# Surrogate-model predictions for possibly hypothetical materials (not calculations)

Crystal & Symmetry & Method & Formation energy per atom [eV atom⁻¹] \\
\hline
RhPd3Cu2 & No. 123 & ML-r2SCAN meta-GGA & -0.02 \\
TiWCo6 & No. 123 & ML-r2SCAN meta-GGA & -0.01 \\
Th3Ga4Bi5 & No. 35 & ML-r2SCAN meta-GGA & -0.48 \\
Be2Si2SbP3 & C2 & ML-r2SCAN+D4 & -0.28 \\
Y2Pt7Ga12 & P-6 & ML-r2SCAN meta-GGA & -0.79 \\
K3RbH4I2Br6 & No. 31 & ML-r2SCANh & -1.07 \\
NiV3O6 & No. 148 & ML-r2SCAN meta-GGA & -2.36 \\
AcMg2ReTe3O14 & P312 & ML-r2SCANh & -1.90 \\